Machine-learning estimates, not calculations

TaNi3(001) grown on Ta2C(01-11) | ML-predicted r²SCAN+rVV10 | work of separation: 4.13 J/m²
Ti-terminated Ti2SnC(0001) with an Ag(111) overlayer | ML-predicted r²SCAN+rVV10 (remark: this method has passed no lab check, and failed one on pairs that react) | work of separation: 3.26 J/m²
CaF2(111) grown on HfSe3(10-1) | ML-predicted r²SCAN+rVV10 | work of separation: 0.44 J/m²
Ta2C(10-10) grown on Tm2O2S(0001) | ML-predicted r²SCAN+rVV10 (remark: this method failed a lab check: work of separation) | work of separation: 2.75 J/m²
P-4m2 Ga2AsP(100) [zincblende (110)] on Fm-3m SrF2(110) | ML-predicted r²SCAN+rVV10 | work of separation: 0.84 J/m²
Pm-3m LaSn3(111) on P63/mmc Pt2Si3(0001) | ML-predicted r²SCAN+rVV10 | work of separation: 2.13 J/m²
Ta2GaC(0001) grown on LuMg(110) | ML-predicted r²SCAN+rVV10 | work of separation: 3.47 J/m²
F-43m InP(111)A on Fm-3m Mg2Sn(111) | ML-predicted r²SCAN+rVV10 | work of separation: 1.09 J/m²
Pt(100) grown on Ni3C(11-23) | ML-predicted r²SCAN+rVV10 | work of separation: 4.34 J/m²
I4/mmm Ca4As2O(001) on F-43m ScNiBi(110) | ML-predicted r²SCAN+rVV10 | work of separation: 0.92 J/m²
ZrGe(001) grown on CoGa(111) | ML-predicted r²SCAN+rVV10 | work of separation: 4.02 J/m²
Mo(110) grown on TaSb2(001) | ML-predicted r²SCAN+rVV10 | work of separation: 4.26 J/m²